Surrogate-model predictions

Task: estimate the ML-r²SCAN+rVV10 result for cubic Al(100)/cubic Ni(110).
Answer: work of separation 4.66 J m⁻²